# Properties predicted by machine learning for known or invented materials (not first-principles results)

Ba3AlGe2 (#62) was studied in ML-r²SCAN, where its electronic density of states at the Fermi level N(E_F) equals 0.358 per eV per atom.
Within ML-r²SCAN+rVV10 and r²SCAN, Ag2MgGeTe4 (#166) is found to have a hole effective mass including the polaron correction of 0.46 mₑ.
Within ML-r²SCAN+rVV10, Cu(111) in contact with TiSi2(001) (C49 structure) is found to have an interfacial distance of 1.87 Å.
TaGeIrPd2 (P-3m1) was studied in ML-r²SCAN, where its interband part of Im ε(ω) at a photon energy of 3 eV equals 19.8.